Estimates for ideal, clean interfaces

Within estimated r²SCAN+rVV10, cubic HfRu(111) deposited on NiAs-type rhodium monotelluride (10-11) is found to have an interfacial work of separation of 3.6 J/m2.
Within estimated r²SCAN+rVV10, cubic ZrRu(100) deposited on α-Pt₂Si(100) is found to have an interfacial work of separation of 4.15 J/m2.
Within estimated r²SCAN+rVV10, tetragonal strontium hydride chloride (001) deposited on tetragonal Ba₂ZrO₄(001) is found to have an interfacial work of separation of 0.48 J/m2.
Within estimated r²SCAN+rVV10, WC-type zirconium monotelluride (10-10) deposited on monoclinic bismuth disulfide (110) (remark: this method failed a lab check: work of separation) is found to have an interfacial work of separation of 0.34 J/m2.
a nickel(001)/tantalum carbide (110) (rock salt type) stack was studied in estimated r²SCAN+rVV10 (remark: this method has passed no lab check, and failed one on pairs that react), where its interfacial work of separation equals 4.76 J/m2.
Within estimated r²SCAN+rVV10, Fd-3m Bi2Ru2O7(111) on P4/nmm BiOF(001) (remark: this method failed a lab check: work of separation) is found to have an interfacial work of separation of 0.74 J/m2.
Within estimated r²SCAN+rVV10, trigonal silver subfluoride (01-11) deposited on monoclinic Cu₂SiSe₃(010) (remark: this method failed a lab check: work of separation) is found to have an interfacial work of separation of 0.9 J/m2.
γ-Bi₂MoO₆(120) deposited on orthorhombic lead(II) oxide (100) was studied in estimated r²SCAN+rVV10, where its interfacial work of separation equals 0.4 J/m2.